Properties predicted by machine learning (not simulated directly):

[ML-r2SCAN+rVV10 with HSE06 band edges] Ni2Ge(001) [Pnma] on NiTiO3(0001) [R-3] (remark: this method failed a lab check): n-type Schottky barrier height = 1.42 eV